Values estimated by a neural network for real and hypothetical materials (not simulated directly).

Calculations on Y3Rh2B2N3 [I4/mmm, tetragonal] with ML-r2SCAN yield a hydrostatic bulk modulus of 197 GPa.
With ML-r2SCAN+U, we obtain for Pa3VCo3Ag3O14 [I41/amd, tetragonal] a hydrostatic bulk modulus of 146 GPa.
Calculations on Ca2P3 [P21/c] with ML-r2SCAN+rVV10 yield a hydrostatic bulk modulus of 55 GPa.
Calculations on BaCaCu2 [P63mc, hexagonal] with ML-r2SCAN+rVV10 yield a hydrostatic bulk modulus of 23 GPa.
With ML-r2SCAN, we obtain for PdCuAgAu [P4mm] a hydrostatic bulk modulus of 147 GPa.
Calculations on Sr3Zn4AgPt2Rh [P3m1] with ML-r2SCAN yield a hydrostatic bulk modulus of 58 GPa.
Calculations on MnNi5Te [P4/mmm, tetragonal] with ML-r2SCAN yield a hydrostatic bulk modulus of 147 GPa.
Calculations on Sr2Mg2Sn [C2/c] with ML-r2SCAN yield a hydrostatic bulk modulus of 28 GPa.
Calculations on NiMn8 [I4/mmm, tetragonal] with ML-r2SCAN yield a hydrostatic bulk modulus of 84 GPa.
Calculations on K2Ni2US4 [Pnn2, orthorhombic] with ML-r2SCAN yield a hydrostatic bulk modulus of 39 GPa.
Calculations on Ca6Ga2C [P-3m1, trigonal] with ML-r2SCAN yield a hydrostatic bulk modulus of 31 GPa.
With ML-r2SCAN, we obtain for K3NpW2O10 [P-1, triclinic] a hydrostatic bulk modulus of 34 GPa.
With ML-r2SCAN, we obtain for LaCu3 [R-3m, rhombohedral] a hydrostatic bulk modulus of 84 GPa.
With ML-r2SCAN+rVV10, we obtain for C4H8F2O6Ca2Se2 [C2/c, monoclinic] a hydrostatic bulk modulus of 29 GPa.
With ML-r2SCAN+U, we obtain for NbAl5O8 [C2/m] a hydrostatic bulk modulus of 202 GPa.
With ML-r2SCAN, we obtain for CaZn3Al [I4mm, tetragonal] a hydrostatic bulk modulus of 62 GPa.
With ML-r2SCAN, we obtain for ReCo6 [Cmcm, orthorhombic] a hydrostatic bulk modulus of 229 GPa.
Calculations on SrCaZnRh2 [Cmc21] with ML-r2SCAN+rVV10 yield a hydrostatic bulk modulus of 65 GPa.
With ML-r2SCAN+rVV10, we obtain for CdSb2H4F16 [Cccm] a hydrostatic bulk modulus of 20 GPa.
With ML-r2SCAN, we obtain for Sr3Ti2Mn15S28 [P-6m2, hexagonal] a hydrostatic bulk modulus of 54 GPa.
Calculations on Sc3Ni2Ge4 [C2/m] with ML-r2SCAN yield a hydrostatic bulk modulus of 113 GPa.
Calculations on Zr2AlBi8Pd16Pt2 [I4mm] with ML-r2SCAN yield a hydrostatic bulk modulus of 110 GPa.
Calculations on SrMg3(CO3)4 [Pnma, orthorhombic] with ML-r2SCAN yield a hydrostatic bulk modulus of 91 GPa.
Calculations on Cu2TiSb [P4/mmm, tetragonal] with ML-r2SCAN yield a hydrostatic bulk modulus of 125 GPa.